Values estimated by a neural network for known or invented materials.

With ML-r²SCAN and r²SCAN+rVV10, we obtain for cesium tribromide (CsBr3) [Pnma] an electronic part of the relative permittivity (εel) of 3.5.

With ML-r²SCAN+U+rVV10, we obtain for Sn2CrCsCl8 [P-1] a conduction-band effective mass of 8 m_0.

Calculations on amorphous Fe43Co28B15Nb14 with ML-r²SCAN (remark: a learned potential made the glass; the modulus is about 15% above a fully relaxed glass's) yield a Young's modulus (Y) of 164 GPa.

With ML-DD-RSH-CAM, we obtain for S vacancy in Zr2SeS3 [C2/m] (remark: further charges may be stable) a charge-state transition level (+/0) referenced to the VBM of 1.4 eV.

Calculations on HgBe2Se2S(116) surface [P-4m2] with ML-r²SCAN yield an IP of 6.0 eV.

Calculations on Si0.49Mg0.32Ta0.19O1.52N0.17 glass with an ML model of a learned potential yield a ρ of 3.8 g/cm³.

Calculations on Sn3Ti3Ta2Sr2O19(201) surface [P213] with an ML model of the study of adsorption in HSE06+D4 (starting from r²SCAN's structures) yield an OH adsorption energy (HSE06+D4) of 0.5 eV.

Calculations on ZrO2-Ta2O5-Lu2O3 glass (molar ratio 83:11.1:5.8) with ML-r²SCAN+rVV10 (remark: a learned potential made the glass) yield an energy of formation ΔEf of -3.6 eV atom⁻¹.